Machine-learning estimates, not calculations

Compound & Case & Functional & Result \\
\hline
A-type La2O3 & Cu_La-V_O complex & ML-HSE06 & complex binding energy for total charge +2 1 eV \\
zinc-blende GaAs & 1NN complex of S at a site normally held by As with the Ni_i defect & ML-HSE06 & binding energy of the complex formed via S_As(+1) + Ni_i(0) → S_As–Ni_i(+1) 0.09 eV \\